melt-quenched amorphous Sr$_{0.42}$Si$_{0.35}$Y$_{0.23}$O$_{1.47}$ | an ML model of a learned potential | density ρ: 4.03 g/cm³
amorphous Ta47Si41Sc12 oxide | an ML model of a learned potential | density ρ: 4.72 g/cm³
amorphous As42Ge9Ga49 | an ML model of a learned potential | density ρ: 4.82 g/cm³
amorphous Si80Ta20 oxynitride with 21% N | an ML model of a learned potential | density ρ: 3.50 g/cm³
melt-quenched amorphous Se$_{0.48}$S$_{0.29}$As$_{0.2}$Ge$_{0.03}$ | an ML model of a learned potential | density ρ: 3.56 g/cm³
melt-quenched amorphous Se$_{0.43}$As$_{0.2}$Sb$_{0.13}$Si$_{0.13}$Te$_{0.11}$ | an ML model of a learned potential | density ρ: 4.29 g/cm³
melt-quenched amorphous silicon aluminum titanium oxynitride (Si$_{0.73}$Al$_{0.19}$Ti$_{0.08}$O$_{1.531}$N$_{0.249}$) | an ML model of a learned potential | density ρ: 2.47 g/cm³
melt-quenched amorphous Si$_{0.42}$Y$_{0.26}$Al$_{0.23}$Ti$_{0.09}$O$_{1.75}$ | an ML model of a learned potential | density ρ: 3.29 g/cm³